Machine-learning estimates for materials that may not exist (not calculations).

We ran ML-r2SCAN+rVV10 on BL MgCu3Br2(OH)6 (remark: this method failed a lab check) and found that its work of separation is 0.684 J/m².
We ran ML-DFT-r2SCAN on MgIn on a-HfO2 (remark: a learned potential made the glass; this method failed a lab check) and found that its effective work function is 3.35 eV.
When Ga0.3125In0.6875As/AlSb0.5As0.5 (substrate: In0.25Al0.75As(001)) is calculated with ML-HSE06 + SOC (remark: this method failed a lab check), the electron barrier from the first layer into the second is 0.84 eV.
We ran an ML model of the study of adsorption in HSE06+D4 (starting from r2SCAN's structures) on the (110) face of Mg2UTe2 (#25) and found that its adsorption energy of OH by HSE06+D4 is -1.87 eV.
We ran ML-DFT-r2SCAN on CsCl-type TmIr and found that its plasma frequency is 3.99 eV.
We ran ML-r2SCAN+rVV10 with HSE06 band edges on the Ir (111)/4H-structured SiC (10−10) interface and found that its electron barrier is 1.94 eV.
When Y11Co2Sn2Te2S2 (#166) is calculated with ML-DFT-r2SCAN, the predicted band gap is 0.00 eV.
We ran ML-DFT-r2SCAN on a-SiO2-SrO-Al2O3-Y2O3 (molar ratio 65.2:22.5:9.6:2.8) (remark: a learned potential made the glass) and found that its predicted gap with tail states is 4.49 eV.
We ran ML-r2SCAN with HSE06 band edges on substitutional O on the P site in CaIr2P2 (#154) (remark: further charges may be stable) and found that its transition level above valence band (0/-1) is 0.18 eV.
When cubic PbTiO3 (110) covered by double perovskite Ca3WO6 (010) is calculated with ML-r2SCAN+rVV10 with HSE06 band edges, the valence offset (film less substrate) is -1.20 eV.
We ran ML-r2SCAN+rVV10 on NbCuAu3As3 (#8) and found that its shear modulus is 29.0 GPa.
When ordered Cd0.2Mg0.8Te0.8S0.2 (#44) (at a temperature of 300 K) is calculated with ML-r2SCAN+rVV10, the isotopically pure lattice thermal conductivity is 5.3 W/(m K).
When In0.375Al0.125Ga0.5P/Al0.5In0.5P (substrate: GaAs0.875P0.125(001)) is calculated with ML-HSE06 + SOC (remark: this method failed a lab check), the hole barrier from the first layer into the second is 0.20 eV.
When the interface between CaAu5 and Si (111), with Ca segregation is calculated with ML-r2SCAN with HSE06 band edges (remark: this method failed a lab check), the electron barrier is 0.54 eV.
When the Cu host with Mn solute at T = 600 K is calculated with ML-DFT-r2SCAN, the free energy of segregation to grain boundaries is -0.23 eV.
When Ba2FeAl3O8 (Cc) is calculated with ML-r2SCAN+U, the energy of formation is -3.08 eV per atom.
When InAs0.1875P0.4375Sb0.375/In0.8125Al0.1875P on InP(001) is calculated with ML-HSE06 + SOC (remark: this method failed a lab check), the electron barrier from the first layer into the second is 0.36 eV.
We ran ML-r2SCAN+rVV10 on Cs2SnTe5 (#140) and found that its hole mass is 0.83 m_e.
We ran ML-HSE06 + SOC on ZnO/Ga0.0625Al0.9375N (substrate: ZnO(0001)) (remark: this method failed a lab check) and found that its electron barrier from the first layer into the second is 1.51 eV.
When Gd2ScAlS6 (#14) is calculated with ML-DFT-r2SCAN, the static permittivity is 20.7.
We ran ML-HSE06 + SOC on MgTe0.125S0.875/Zn0.6875Mg0.3125S0.8125Te0.1875 (substrate: Ge(110)) (remark: this method failed a lab check) and found that its electron barrier from the first layer into the second is -0.42 eV.
When W(110) on Ti-ended PbTiO3(100) (tetragonal perovskite structure) is calculated with ML-r2SCAN+rVV10 (remark: this method failed a lab check), the work of separation is 2.28 J/m².
When melt-quenched amorphous S66Si34 is calculated with ML-r2SCAN+rVV10 (remark: a learned potential made the glass), the Young's modulus is 12.9 GPa.
We ran ML-DFT-r2SCAN on Ba6Ca7H26 (#12) and found that its electronic permittivity is 3.91.
We ran ML-r2SCAN+rVV10 on a rhombohedral CuGaO2 (01-12)/orthorhombic In4Se3 (010) stack (remark: this method failed a lab check) and found that its work of separation is 0.42 J/m².
When Mg2PbSe4 (#91) is calculated with ML-DFT-r2SCAN, the shear modulus is 22.1 GPa.
When amorphous Si63Fe37 oxynitride with 46% N is calculated with ML-DFT-r2SCAN (remark: a learned potential made the glass), the static dielectric constant is 8.9.
We ran ML-r2SCAN+rVV10 on RuSi (#216) and found that its predicted band gap is 0.09 eV.
We ran ML-HSEsol on Li2CeTe3 (#12) and found that its energy of formation is -1.26 eV per atom.
We ran ML-r2SCAN+D4 on AgSbSe3 (R3m) and found that its bulk modulus is 43.0 GPa.
When Sn in dilute solid solution in A15 W is calculated with ML-DFT-r2SCAN, the heat of solution from its element is 1.64 eV.
We ran ML-DFT-r2SCAN on the (110) face of CaHg3Te4 (#215) and found that its ionization potential is 5.42 eV.